Machine-learning estimates, not calculations

At the ML-estimated HSE06 level, a complex of a Cu atom occupying a Be site and substitutional Li on the Be sublattice in bromellite (BeO) (remark: shallow levels aren't counted) shows a -1/-2 level, VBM-referenced of 4.74 eV. At the surrogate HSE06 level, a single Zn atom replacing Zr paired with Be at a site normally held by Zr at nearest-neighbour distance in monoclinic ZrO2 (P21/c) shows a binding energy for E_F pinned at the host's own trapped hole's level of 0.81 eV. According to estimated HSE06, B on the Ce sublattice paired with Ga on the Ce sublattice at nearest-neighbour distance in ceria (CeO2) (Fm-3m) has an energy lowering upon pairing, B_Ce(+1) + Ga_Ce(0) → B_Ce–Ga_Ce(+1) of 1.09 eV. According to surrogate HSE06, He migration by the interstitial mechanism in CdTe (F-43m) (zinc-blende, charge 0) has a migration energy of 0.54 eV. According to ML-predicted HSE06, the first-neighbour pair formed by substitutional Mn on the Ga site and Al at a site normally held by Ga in β-Ga2O3 has a binding energy in the neutral charge state of 0.02 eV. According to ML-estimated HSE06, the nearest-neighbour pair of F at a site normally held by N and a single Ge atom replacing B in bulk hexagonal BN has an energy gain upon F_N(0) + Ge_B(-1) → F_N–Ge_B(-1) of 2.75 eV. At the surrogate r2SCAN level, Sn migration by the interstitial mechanism in ZnTe (F-43m) (zinc-blende, charge +4) shows a kinetic barrier to long-range diffusion of 1.5 eV. At the surrogate HSE06 level, Si on O's site next to Sr on Hf's site in ferroelectric orthorhombic HfO2 (remark: shallow levels aren't counted) shows a transition level above valence band (0/-2) of 3.41 eV.